Approximate values from a learned model for real and hypothetical materials (not simulated directly)

orthorhombic MnOCl2 in Immm / ML-r2SCAN+rVV10 / plasma frequency ω_p: 2.37 eV
tetragonal EuInAs (europium indium arsenide) in P4/nmm / ML-r2SCAN+rVV10 / plasma frequency ω_p: 2.64 eV
cubic intermetallic ScHfCoIr in F-43m / ML-DFT-r2SCAN / plasma frequency ω_p: 4.14 eV
trigonal TlMnTeO6 in P312 / ML-DFT-r2SCAN / plasma frequency ω_p: 1.52 eV
CoTa2S6 in R-3m / ML-r2SCAN+rVV10 / plasma frequency ω_p: 2.18 eV
V2CSe2 in P-3m1 / ML-r2SCAN+rVV10 / plasma frequency ω_p: 2.17 eV
Hf2V4Zn3 in C2/m / ML-DFT-r2SCAN / plasma frequency ω_p: 1.89 eV
orthorhombic intermetallic K2AgAu in Cmcm / ML-DFT-r2SCAN / plasma frequency ω_p: 2.48 eV
rhombohedral Hf2AlCo2Sb3Pd2 in R-3m / ML-DFT-r2SCAN / plasma frequency ω_p: 2.34 eV
trigonal HfVZn6Ni5Pd in P3m1 / ML-DFT-r2SCAN / plasma frequency ω_p: 2.78 eV
orthorhombic intermetallic Y2RuIrGa in Imm2 / ML-DFT-r2SCAN / plasma frequency ω_p: 3.78 eV
YU4O10 in I4/mmm / ML-DFT-r2SCAN / plasma frequency ω_p: 0.85 eV
tetragonal intermetallic VCoNiZn in P4mm / ML-DFT-r2SCAN / plasma frequency ω_p: 3.67 eV
tetragonal ScTcO4 (scandium technetium oxide) in I4_1md / ML-DFT-r2SCAN / plasma frequency ω_p: 0.99 eV
tetragonal intermetallic La2YRu2 in P4/mbm / ML-DFT-r2SCAN / plasma frequency ω_p: 2.79 eV
rhombohedral intermetallic CaLa2Rh in R3m / ML-DFT-r2SCAN / plasma frequency ω_p: 2.45 eV